Estimated by a model fitted to DFT

α-quartz GeO$_{2}$ in P3$_{1}$21, copper–titanium defect pair (Cu$_{Ge}$–Ti$_{Ge}$) by ML-estimated HSE06 => binding energy (positive if they attract) (Fermi level at mid-gap) 0.46 eV
wurtzite GaN in P63mc, F on N's site next to interstitial Cu by ML-HSE06 => binding energy (positive if they attract) (F_N(0) + Cu_i(+1) → F_N–Cu_i(+1)) 1.27 eV
zinc-blende GaAs in F-43m, Zn on Ga's site next to interstitial As by surrogate HSE06 => binding energy (positive if they attract) (Zn_Ga(-1) + As_i(+2) + h⁺ → Zn_Ga–As_i(+2)) 0.99 eV
theta-Al$_{2}$O$_{3}$, germanium–yttrium defect pair (Ge$_{Al}$–Y$_{Al}$) by ML-predicted HSE06 => binding energy (positive if they attract) (Ge_Al(+1) + Y_Al(0) → Ge_Al–Y_Al(+1)) 0.09 eV
CuAu-I ordered In$_{0.5}$Ga$_{0.5}$As in P$\bar{4}$m2, nickel–titanium defect pair (Ni$_{In}$–Ti$_{Ga}$), an ordered alloy by ML-estimated HSE06 => binding energy (positive if they attract) (between neutral defects) 0.76 eV
zinc-blende ZnS in F$\bar{4}$3m, sodium–niobium defect pair (Na$_{Zn}$–Nb$_{Zn}$) by ML-predicted HSE06 => binding energy (positive if they attract) (Na_Zn(-1) + Nb_Zn(+1) → Na_Zn–Nb_Zn(0)) 0.51 eV
HfO$_{2}$ in Pca2$_{1}$, silver–silicon defect pair (Ag$_{Hf}$–Si$_{Hf}$) by ML-estimated HSE06 => binding energy (positive if they attract) (Ag_Hf(-3) + Si_Hf(0) → Ag_Hf–Si_Hf(-3)) 0.82 eV
zinc-blende BAs, yttrium–vacancy defect pair (Y$_{B}$–Va$_{B}$) by ML-predicted HSE06 => binding energy (positive if they attract) (Fermi level at the valence band's top) 1.12 eV